Estimates for ideal, clean interfaces

Formula, Functional, Separation work [J/m²]
ZrW2 (111) on top of CoPt (101), ML-r2SCAN+rVV10, 5.3